This document contains no calculations or measurements, only machine-learned estimates of what each named method would give. Some random noise has been added.

ML-predicted HSE06 puts the binding energy (cost of moving the two defects far apart, all species neutral) for one Pd atom in an interstitial position with Si substituting for Sr as its nearest neighbour in tetragonal SrTiO3 at 3.59 eV.
The association energy (energy released on pairing, with all species neutral) for a complex of substitutional F on the O site and a single Be vacancy at nearest-neighbour separation in wurtzite BeO, according to ML-predicted HSE06, is 7.2 eV.
This section concerns Cl at an interstitial site in the first coordination shell of one Ti atom in an interstitial position in cuprite Cu2O, whose binding energy (cost of moving the two defects far apart, all species neutral) in ML-predicted HSE06 is 1.66 eV.
In the case of the nearest-neighbour pair of the H interstitial and one vanadium atom in an interstitial position in zinc-blende InP, the complex binding energy (sum of the two neutral formation energies minus that of the neutral pair) from ML-predicted HSE06 is about 2.3 eV.
For the 1NN complex of one P atom in place of a host N atom with the Ta-on-B substitution in BN (F-43m), ML-predicted HSE06 gives the binding energy (cost of moving the two defects far apart, all species neutral) as about -0.4 eV.
If ML-predicted HSE06 is used for one Zn atom in place of a host Al atom and the Nb interstitial side by side in wurtzite AlN, the resulting pair binding energy (energy of the isolated neutral defects minus that of the neutral pair) is 5.6 eV.
The predicted neutral binding energy (referenced to the two isolated neutral defects, positive if pairing is favoured) for one Li atom in place of a host Al atom and Bi occupying one O site side by side in θ-Al2O3, using ML-predicted HSE06, is 5.4 eV.
The entry for Cl substituting for S directly beside an extra Mo atom between lattice sites in bulk 2H-MoS2 records the ML-predicted HSE06 neutral-pair binding energy as about 0.35 eV.
In ML-predicted HSE06, the pair binding energy (neutral charge states, negative if unbound) associated with the P-on-O substitution with Pd at an interstitial site as its nearest neighbour in anatase TiO2 is 2.6 eV.
We consider fluorite CaF2 with the F interstitial sitting right next to a single S interstitial, for which the ML-predicted HSE06 neutral-pair binding energy is 2.2 eV.
For one Te atom in place of a host S atom paired with Zn substituting for Mo at nearest-neighbour distance in MoS2 (P63/mmc), ML-predicted HSE06 gives the neutral complex binding energy as 0.5 eV.
